# Values estimated by a neural network for real and hypothetical materials

With ML-r2SCAN, we obtain for V$_{3}$Sb$_{4}$ (space group #12) an elastic modulus c$_{11}$ of 146 GPa.
Calculations on Ag$_{2}$MgF$_{6}$ (space group #58) with ML-r2SCAN yield an elastic modulus c$_{11}$ of 66 GPa.
With ML-r2SCAN, we obtain for Ni$_{6}$SbTe$_{2}$ (space group #107) an elastic modulus c$_{11}$ of 182 GPa.
With ML-r2SCAN, we obtain for WZnPd$_{4}$ (space group #123) an elastic modulus c$_{11}$ of 347 GPa.
With ML-r2SCAN+U, we obtain for double perovskite Sr$_{2}$InOsO$_{6}$ an elastic modulus c$_{11}$ of 247 GPa.
With ML-r2SCAN, we obtain for YbPdIr (space group #62) an elastic modulus c$_{11}$ of 210 GPa.
Calculations on Co$_{3}$FeF$_{12}$ (space group #2) with ML-r2SCAN+U yield an elastic modulus c$_{11}$ of 86 GPa.
Calculations on Tb7Mn3 (space group P63mc) with ML-r2SCAN yield an elastic modulus c$_{11}$ of 73 GPa.
With ML-r2SCAN+rVV10, we obtain for BiHf5Si5BO24 (space group Imm2) an elastic modulus c$_{11}$ of 398 GPa.
Calculations on Sb$_{2}$Nb$_{3}$Ti (space group #65) with ML-r2SCAN yield an elastic modulus c$_{11}$ of 201 GPa.
With ML-r2SCAN, we obtain for Pd$_{2}$Cu$_{3}$ (space group #12) an elastic modulus c$_{11}$ of 242 GPa.
Calculations on Er$_{2}$O$_{2}$Se (space group #164) with ML-r2SCAN yield an elastic modulus c$_{11}$ of 213 GPa.